compound  symmetry  functional  result
Rb28BaCd9Bi14Sb2  Ibam  ML-r2SCAN  high-frequency dielectric constant ε_∞ (r2SCAN) 7.24
Ag2IF·H2O  P21  ML-HSE06  electronic contribution to the dielectric constant 4.08
TiSi2N4  R3  ML-HSE06  electronic contribution to the dielectric constant 5.09
Cd2Ta2O7  Fd-3m  ML-r2SCAN  high-frequency dielectric constant ε_∞ (r2SCAN) 5.14